Estimated by a model fitted to DFT

Formula; Symmetry; Case; Functional; Migration barrier [eV]
SiC; P6_3mc, No. 186; C-vacancy-assisted migration of C-site Cr, 4H, charge state -1; ML-estimated HSE06; 4.33
ZnSe; F-43m; In migration by the vacancy mechanism, zinc-blende, on Zn's site, paired with a vacancy of Zn, charge -1; estimated r2SCAN; 1.53
TiSi2; Fddd, No. 70; Si-vacancy-assisted migration of Si-site Co, C54; ML-predicted r2SCAN; 1.16
HfZrO4; Pc; Ag migration by the interstitial mechanism, ordered ferroelectric, charge 0; ML-predicted HSE06; 1.14
Ag; Fm-3m, No. 225; Ag-vacancy-assisted migration of Ag-site La, fcc; ML-r2SCAN; 0.96
TaLiO3; R3c, No. 161; La interstitial migration, rhombohedral, charge state +3; ML-HSE06; 2.55
Cu2O; Pn-3m, No. 224; Ta interstitial migration, cuprite, charge state +5; ML-estimated r2SCAN; 1.25
ZnGaInO4; P2/m, No. 10; W interstitial migration, ordered crystalline, charge state +3; surrogate r2SCAN; 1.22
ZrO2; P42/nmc; Fe migration by the interstitial mechanism, tetragonal, charge +2; surrogate r2SCAN; 2.25
Si; Fd-3m, No. 227; Ni interstitial migration, diamond-cubic, charge state +2; surrogate HSE06; 0.6
HfO2; Pca21; Mn migration by the interstitial mechanism, polar orthorhombic, charge +2; ML-HSE06; 2.89
Y2O3; Ia-3, No. 206; Y-vacancy-assisted migration of Y-site Ba, bixbyite, charge state -4; estimated HSE06; 2.69
BeO; P63mc; P migration by the interstitial mechanism, wurtzite, charge +3; ML-HSE06; 2
HfSiO4; I4_1/amd, No. 141; C interstitial migration, zircon-type, charge state 0; ML-estimated r2SCAN; 1.73
GaN; P6_3mc, No. 186; Nb interstitial migration, wurtzite, charge state +2; ML-r2SCAN; 1.61
SiGe; F-43m, No. 216; Bi interstitial migration, ordered zinc-blende, charge state +1; estimated r2SCAN; 1.43
La2O3; P-3m1, No. 164; vanadium interstitial migration, hexagonal, charge state +1; ML-estimated HSE06; 1.34
CaF2; Fm-3m; Sb migration by the interstitial mechanism, fluorite-type, charge +3; estimated r2SCAN; 2.08
CdTe; F-43m, No. 216; La interstitial migration, zinc-blende, charge state +3; surrogate r2SCAN; 1.1
BN; F-43m, No. 216; N-vacancy-assisted migration of N-site Cl, zinc-blende, charge state +1; ML-r2SCAN; 7.66
TiN; Fm-3m, No. 225; N-vacancy-assisted migration of N-site Si, rock-salt; ML-predicted r2SCAN; 4.03
Al2O3; R-3c; Si migration by the vacancy mechanism, corundum, on O's site, paired with a vacancy of O, charge 0; ML-estimated HSE06; 3.51
ZnTe; F-43m, No. 216; Zn-vacancy-assisted migration of Zn-site Ti, zinc-blende, charge state -2; ML-predicted r2SCAN; 1.54
TiO2; P4_2/mnm, No. 136; Fe interstitial migration, rutile, charge state +3; ML-predicted r2SCAN; 1.3